formula	symmetry	theory	atomisation energy per atom [eV per atom]
Sc3HfC4	Immm	ML-DFT (r2SCAN)	6.80
Ag4Sn5Cu	P4/mmm	ML-DFT (r2SCAN)	3.02
Y4In6Ni2Pd5Ru3	Amm2	ML-DFT (r2SCAN)	4.53
Ra3SbBr3	Pm-3m	ML-r²SCAN+rVV10	3.77
NbGe2Bi	C2/m	ML-r²SCAN+rVV10	4.48
La6Co13Zn4	Im-3m	ML-DFT (r2SCAN)	4.02
Rb5Au3Hf4O12	P-1	ML-DFT (r2SCAN)	5.49
Te12H14Br2O4Mg	P-1	ML-r²SCAN+rVV10	2.95